Surrogate-model predictions for materials that may not exist:

ML-r2SCAN+rVV10 run on Pm-3n V3Sn(100) on Fm-3m Li2Te(110) (remark: this method failed a lab check) finished: work of separation (WoS) = 1.1 J m-2
ML-r2SCAN+rVV10 run on V₂C (110) (Pbcn) deposited on LaScO₃ (001) (Pnma) (remark: this method failed a lab check) finished: work of separation (WoS) = 2.7 J m-2
ML-r2SCAN+rVV10 run on SiC (110) (F4̄3m) deposited on Bi₂O₂Se (101) (I4/mmm) (remark: this method failed a lab check) finished: work of separation (WoS) = 1.4 J m-2
ML-r2SCAN+rVV10 run on Ni₃Si (100) (Pm3̄m) deposited on CdSnAs₂ (110) (I4̄2d) (remark: this method failed a lab check) finished: work of separation (WoS) = 2.8 J m-2
ML-r2SCAN+rVV10 run on ScB₁₂ (110) (Fm3̄m) deposited on La₂SiO₅ (100) (P2₁/c) (remark: this method failed a lab check) finished: work of separation (WoS) = 1.7 J m-2
ML-r2SCAN+rVV10 run on SrNbO₃ (101) (Pnma) deposited on BaSe₃ (001) (P4̄2₁m) (remark: this method failed a lab check) finished: work of separation (WoS) = 1.9 J m-2
ML-r2SCAN+rVV10 run on V₃Sb (110) (Pm3̄n) deposited on Zr₅Si₃ (101̄0) (P6₃/mcm) (remark: this method failed a lab check) finished: work of separation (WoS) = 4.8 J m-2
ML-r2SCAN+rVV10 run on Ti₃InN (111) (Pm3̄m) deposited on LuRh₂ (111) (Fd3̄m) (remark: this method failed a lab check) finished: work of separation (WoS) = 4.9 J m-2
ML-r2SCAN+rVV10 run on TiSi₂ (010) (Cmcm) deposited on La (0001) (P6₃/mmc) (remark: this method failed a lab check) finished: work of separation (WoS) = 3.4 J m-2
ML-r2SCAN+rVV10 run on WSe₂ (0001) (P6₃/mmc) deposited on Ba₂BiSbO₆ (112̄0) (R3̄) (remark: this method failed a lab check) finished: work of separation (WoS) = 0.3 J m-2
ML-r2SCAN+rVV10 run on Nb₂B₃ (010) (Cmcm) deposited on InP (100) (F4̄3m) (remark: this method failed a lab check) finished: work of separation (WoS) = 3.3 J m-2
ML-r2SCAN+rVV10 run on SrCaSn (100) (Pnma) deposited on CuAlO₂ (101̄0) (P6₃/mmc) (remark: this method failed a lab check) finished: work of separation (WoS) = 0.8 J m-2